Rough figures, taken from calculations and perturbed at random

formula, system, theory, remark, result
monoclinic HfO2, defect pair of a N interstitial defect and Ta replacing Hf, approximate HSE06, Ta_Hf–N_i can rearrange into a lower defect, (2+/0) defect level above the top of the valence band 2.32 eV
m-ZrO2, defect pair of N replacing O and Ge replacing Zr, approximate HSE06, -, (1+/1-) defect level above the top of the valence band 2.3 eV